Formula, Symmetry, Theory, Dimensionless Fröhlich hole–phonon coupling constant
orthorhombic CaYAgSe2S, Cmcm, ML-r2SCAN, 1.74
trigonal AgMgRhF6, P-31c, ML-r2SCAN, 7.3
tetragonal Ba2HfGeO6, P4mm, ML-r2SCAN, 3.8
cubic rubidium fluosilicate (Rb2SiF6), Fm-3m, ML-r2SCAN, 25.5